According to ML-r2SCAN meta-GGA, lutetium oxyselenide (Lu2O2Se) (space group P-3m1) has a static dielectric constant of 14.

At the ML-r2SCAN, without spin-orbit coupling, over all directions level, In2Zr3Ca6Ge2O19 (space group C2) shows an electron effective mass of 0.5 electron masses.